| formula | symmetry | system | method | remark | result |
|---|---|---|---|---|---|
| (110) monoclinic Sn2AgSb3 surface | Cc, #9 | - | an ML model of the study of adsorption in HSE06+D4 (starting from r2SCAN's structures) | - | F adsorption energy (HSE06+D4) -0.47 eV |
| tetragonal CdAg2GeSe4 | I-42m, #121 | Sb(Ge) center | ML-r2SCAN+rVV10 with HSE06 band edges | further charges may be stable | (+/0) CTL above the VBM 0.70 eV |
| Ti7HfN8 | Fm-3m | - | ML-r2SCAN | - | direction-averaged coefficient of linear thermal expansion (CLTE) at 300 K 7.4 10⁻⁶/K |
| tetragonal TaAuLi2Se4 | P-42m, #111 | - | ML-HSE06 | without LO-TO splitting | maximum zone-center phonon frequency (no LO-TO splitting) 360 cm-1 |